Note: every value here is a machine-learned estimate of the named method's result; none was calculated or measured. Some random noise has been added.

Question: For the Fe interstitial next to a single P atom replacing Si in SiO2 (P3221), what is the neutral complex binding energy in estimated HSE06? Answer: 1.01 eV.
Result for the Ta_i defect at the interface between PdSn3 and SiGe(001) (remark: an idealized interface), estimated r2SCAN level, interfacial segregation energy (energy at the preferred interface site, taking the semiconductor interior as zero): -1.7 eV.
The short answer is that the estimated r2SCAN relaxed adhesion energy (work per area to split the interface, minimized over which surface keeps the impurity) for the In(101)/lithium niobate-type LiNbO3(11-20) interface after the addition of Cl at a coverage of 0.33 ML (remark: not checked against measurements) is 0.4 J/m².
Evaluating the relaxed separation work for O-ended PtCoO2(0001) (delafossite structure) coated with Au(111), with 2.1e14 atoms/cm² of N at the boundary (remark: not checked against measurements) with estimated r2SCAN gives about 0.6 J/m².
[estimated HSE06] The pairwise binding energy for a pair of adjacent defects in Ge (Fd-3m) comprising Ga on the Ge sublattice and the Mn-on-Ge substitution (remark: all defects neutral) is 0.3 eV.
For an interstitial Pt atom at the interface between Nb and Si(001) (remark: an idealized interface), the estimated r2SCAN interfacial dopant segregation energy is -3.1 eV.
We report the estimated HSE06 incremental interstitial binding energy for the defect in germanium made by adding the Cu interstitial to the vacancy-centred Mg3V cluster (remark: all defects neutral) as 1.81 eV.
The estimated HSE06 pair binding energy for a single W interstitial with Al at a site normally held by Si as its nearest neighbour in SiGe (remark: all defects neutral) is about 1.46 eV.
For a film of Al(111) on ε-TaN-type TaN(11-20) with 3.1 H atoms per square nanometre at the interface (remark: not checked against measurements), the estimated r2SCAN relaxed separation energy per unit area is 1.1 J/m2.
Property: pair dissociation energy (energy needed to split the neutral pair into isolated neutral defects); system: Hf0.5Zr0.5O2 in hafnia's polar orthorhombic form, with Hf and Zr in alternate (001) planes with the Mn-on-Zr substitution sitting right next to an interstitial Cr atom; estimated HSE06 value: 6.9 eV.
